ML estimates (not calculations).

At the ML-r2SCAN level, monoclinic AgAu4Mg2 [#12] shows a ΔHf (incl. SOC) of -0.35 eV per atom.
At the ML-r2SCAN+rVV10 level, rhombohedral La8AsPo4Se3 [#166] shows a ΔHf (incl. SOC) of -1.88 eV per atom.
According to ML-r2SCAN, Hf2TiC2 [C2/m] has a ΔHf (incl. SOC) of -0.89 eV per atom.
At the ML-r2SCAN+U level, Tl2NiFeF6 [I4/mmm] shows a ΔHf (incl. SOC) of -2.21 eV per atom.
At the ML-r2SCAN+rVV10 level, orthorhombic AgCs2H [#63] shows a ΔHf (incl. SOC) of -0.09 eV per atom.
At the ML-r2SCAN+rVV10 level, Cu2NiS3 [P21/m] shows a ΔHf (incl. SOC) of -0.29 eV per atom.
At the ML-r2SCAN+rVV10 level, Rb2MgI2Cl2 [I4/mmm] shows a ΔHf (incl. SOC) of -1.91 eV per atom.
At the ML-r2SCAN+rVV10 level, monoclinic NpAcRb2H4 [#10] shows a ΔHf (incl. SOC) of -0.32 eV per atom.